{"formula": "PtSnF₆", "sg": "C2/m", "xc": "ML-r2SCAN+rVV10", "hole mass [m_e]": 11}
{"formula": "C20H8O6", "sg": "I41md", "xc": "ML-r2SCAN+rVV10", "hole mass [m_e]": 5}
{"formula": "(201)-oriented ZnIn₂SnP₄ surface", "sg": "P4̄2m", "xc": "ML-r2SCAN", "ionization energy [eV]": 5.3}
{"formula": "ZrTaO₃F₃", "sg": "P1", "xc": "ML-r2SCAN", "hole mass [m_e]": 2.6}
{"formula": "Ta/Ga₂AsP (110) interface", "xc": "ML-r2SCAN", "interface energy [J/m²]": 0.1}
{"formula": "BiRuSe", "sg": "P2₁/c", "case": "point defect Sb_Se", "xc": "ML-r2SCAN with HSE06 band edges", "remark": "further charges may be stable", "transition level above valence band (0/-1) [eV]": 0.0}
{"formula": "LiAcTaN₃", "sg": "C2/c", "xc": "ML-r2SCAN", "mean electron mass [m_e]": 0.6}
{"formula": "CsLi₃Se₂", "sg": "C2/m", "xc": "ML-r2SCAN+rVV10", "hole mass [m_e]": 1.4}
{"formula": "(001)-oriented RbKSnBi surface", "sg": "Pmma", "xc": "ML-r2SCAN+rVV10", "surface energy [J/m2]": 0.3}
{"formula": "amorphous Al65Ge35 oxynitride with 19% N", "xc": "ML-HSE06", "remark": "a learned potential made the glass", "predicted gap with tail states [eV]": 4.0}
{"formula": "IrRh2", "sg": "C2/m", "xc": "ML-r2SCAN", "bulk modulus [GPa]": 317}
{"formula": "TiV₆MoN₈", "sg": "Fm3̄m", "xc": "ML-r2SCAN", "energy of formation [eV/atom]": -1.2}
{"formula": "Rh (111) on a 4H-type SiC (112̄0) substrate", "xc": "ML-r2SCAN+rVV10 with HSE06 band edges", "electron barrier [eV]": 1.8}
{"formula": "BaInGe", "sg": "P6₃/mmc", "xc": "ML-PBEsol", "predicted band gap [eV]": 0.0}
{"formula": "Rb2TcF6", "sg": "P-3m1", "case": "(01-11) surface, from the bulk band edges", "xc": "ML-r2SCAN", "ionization energy [eV]": 6.6}
{"formula": "GeSe₂", "sg": "P4₂/nmc", "case": "point defect V_Ge, in the growth environment that most promotes this defect", "xc": "ML-r2SCAN+rVV10 with HSE06 band edges", "remark": "further charges may be stable", "formation energy with Fermi level in mid gap [eV]": 1.6}
{"formula": "La₂₄Mg₃In₈CuNi₃Ru", "sg": "P4/nmm", "xc": "ML-r2SCAN", "predicted band gap [eV]": 0.0}
{"formula": "Pm-3m KMgF3(100) on Ia-3 Gd2O3(110)", "xc": "ML-r2SCAN+rVV10 with HSE06 band edges", "remark": "4f levels left out", "valence offset (film less substrate) [eV]": -3.2}
{"formula": "InGa₃N₄", "sg": "Cm", "case": "point defect Mg_Ga", "xc": "ML-r2SCAN with HSE06 band edges", "remark": "further charges may be stable", "transition level above valence band (0/-1) [eV]": 0.1}
{"formula": "Y₂O₃", "sg": "Ia3̄", "case": "Y vacancy (V_Y) diffusion, ion charge: 3, path: the easiest", "xc": "ML-HSE06 on a learned potential's paths", "migration barrier [eV]": 2.5}
{"formula": "Na₂HgSiO₄", "sg": "I4̄", "xc": "ML-r2SCAN", "mean electron mass [m_e]": 0.5}
{"formula": "ZrTiO4", "sg": "P2/c", "case": "interstitial Zr, in the growth that favours it most", "xc": "ML-r2SCAN with HSE06 band edges", "remark": "further charges may be stable", "formation energy with Fermi level in mid gap [eV]": 0.8}
{"formula": "Zn16Ga27Au9", "sg": "I4/m", "xc": "ML-r2SCAN", "plasma frequency [eV]": 4.6}
{"formula": "Cs4Tb12Te7Se7N4", "sg": "P2", "xc": "ML-HSE06", "electronic permittivity": 5.8}
{"formula": "non-crystalline Sb-S-Te-P (8 at.% S, 7 at.% Te and 6 at.% P, balance Sb)", "xc": "ML-r2SCAN with HSE06's shift", "remark": "a learned potential made the glass; this method failed a lab check", "predicted Tauc gap [eV]": 0.3}
{"formula": "Ba₂MgIn₂P₄", "sg": "C2/m", "xc": "ML-r2SCAN+rVV10", "mean electron mass [m_e]": 0.4}
{"formula": "V₃Ge₂BiIr₃Ru₃", "sg": "P2", "xc": "ML-r2SCAN", "plasma frequency [eV]": 2.2}
{"formula": "BiIn2SbO8", "sg": "Cmmm", "xc": "ML-HSE06", "predicted band gap [eV]": 1.3}
{"formula": "1L-Sb₂Te₃ contacted by NiSi₂ (111)", "xc": "ML-r2SCAN+rVV10 with HSE06 band edges", "remark": "this method failed a lab check", "electron barrier [eV]": -0.2}
{"formula": "(321)-oriented Cr₃Sn surface", "sg": "Pm3̄n", "xc": "ML-r2SCAN", "work function [eV]": 4.1}
{"formula": "cubic ZrRu (110)/cubic ZnTe (110) interface", "xc": "ML-r2SCAN+rVV10", "remark": "this method failed a lab check", "work of separation [J/m²]": 2.0}
{"formula": "amorphous As16N71S13", "xc": "ML-HSE06", "remark": "a learned potential made the glass", "predicted gap without tail states [eV]": 3.4}